YCrO4F (P21/c), at 300 K | ML-r2SCAN+U | isotopically pure lattice thermal conductivity 2.41 W/(m K)
Ga$_{8}$SbAs$_{7}$(110) surface (F$\bar{4}$3m) | ML-r²SCAN | adsorption energy of H by r2SCAN 0.62 eV
Pm-3m PrB6(111) on P-4m2 AlInAs2(100) [zincblende (110)] | ML-r2SCAN+rVV10 with HSE06 band edges (remark: this method failed a lab check; 4f levels left out) | electron barrier 0.57 eV
YF$_{7}$Sc$_{5}$ (Imm2), neutral Sc vacancy defect, at the Sc-rich extreme | ML-r²SCAN | defect formation energy 1.41 eV
largely disordered ReTl on amorphous ZrO2 with 7 O/nm² between them | ML-r²SCAN (remark: a learned potential made the glass; this method failed a lab check) | effective work function 4.80 eV
tin ditelluride (I$\bar{4}$2d) | ML-rev-vdW-DF2 | estimated band gap 0.29 eV
Au3SbTe4 (Pmm2) | ML-r²SCAN | bulk modulus 48.4 GPa
diindium pentatelluride (I4/m) | ML-HSE06 | estimated band gap 1.58 eV
amorphous Si$_{3}$Te$_{60}$S$_{37}$ | ML-r2SCAN+rVV10 (remark: a learned potential made the glass) | density 4.61 g/cm³
ZrMoSi$_{4}$(111) surface (P4/mmm) | ML-r²SCAN | work function 4.27 eV
C20H16CoN6O10 (P-1) | ML-HSE06 | estimated band gap 3.31 eV
Fm-3m PaN(100) on P21/m V2O5(001) | ML-r2SCAN+rVV10 with HSE06 band edges (remark: this method failed a lab check) | electron barrier 0.26 eV
amorphous Si$_{0.69}$Hf$_{0.31}$O$_{1.581}$N$_{0.279}$ | ML-r2SCAN+rVV10 (remark: a learned potential made the glass) | Young's modulus 98 GPa
La$_{3}$Zr$_{10}$Ga$_{3}$Co$_{8}$Ni$_{3}$ (Cmcm) | ML-r²SCAN | estimated band gap 0.00 eV
Zr4GeTe5 (C2/m), (100) surface | an ML model of the study of adsorption in HSE06+D4 (starting from r2SCAN's structures) | adsorption energy of OH by HSE06+D4 -0.73 eV
amorphous 61.5TiO$_{2}$·26.8SiO$_{2}$·11.7Nb$_{2}$O$_{5}$ | ML-r2SCAN with HSE06's shift (remark: a learned potential made the glass; this method failed a lab check) | estimated Tauc gap 4.22 eV
amorphous Ta67Al23Ba10 oxide | ML-r²SCAN (remark: a learned potential made the glass) | static dielectric constant 14.9
La$_{3}$O$_{4}$F (P$\bar{1}$) | ML-r²SCAN | hole mass 3.7 m_e
SnGeHN$_{3}$ (R$\bar{3}$m) | ML-r²SCAN | estimated band gap 2.15 eV
Zr2FeAl3 (P63/mmc) | ML-r²SCAN | shear modulus 91 GPa
amorphous Co$_{88}$Zr$_{6}$Ta$_{6}$ | ML-r²SCAN (remark: a learned potential made the glass; the modulus is about 15% above a fully relaxed glass's) | Young's modulus 156 GPa
GaS monolayer/Ti(11$\bar{2}$0) interface | ML-r2SCAN+rVV10 | unrelaxed work of separation 6.54 J/m²
Li$_{3}$Nb$_{2}$Sn$_{2}$F$_{14}$ (P$\bar{3}$) | ML-r2SCAN+rVV10 (remark: without LO-TO splitting) | top optical phonon 598 cm-1
Sr2TiO4 (P21/c), (001) surface, from the bulk band edges | ML-r²SCAN | ionization energy 4.66 eV
Na$_{4}$Ta$_{2}$Ga$_{2}$SbS$_{15}$(001) surface (P2$_{1}$2$_{1}$2), from the bulk band edges | ML-r2SCAN+rVV10 | ionization energy 5.62 eV
silicon sesquioxide (R$\bar{3}$) | ML-r2SCAN and r2SCAN+rVV10 | static permittivity 5.40
InCrCl$_{2}$F (P4/mmm) | ML-r2SCAN+U+rVV10 | estimated band gap 0.07 eV
Pb$_{3}$TiO$_{5}$ (Pmmn), Pb vacancy defect | ML-HSE06 (remark: further charges may be stable) | transition level above valence band (+1/0) 0.48 eV
LaScZn$_{2}$Ga$_{2}$ (P3m1) | ML-r²SCAN | plasma frequency 2.23 eV
Nd$_{3}$AsSe$_{3}$ (P2$_{1}$3) | ML-r2SCAN+rVV10 | bulk modulus 67 GPa
Tl(0001)/BeO(11$\bar{2}$0) interface | ML-r2SCAN+rVV10 with HSE06 band edges | electron barrier 4.36 eV
Mn$_{15}$Zn$_{6}$CoAsO$_{24}$ (P4/mmm) | ML-r2SCAN+U | hole mass 2.34 m_e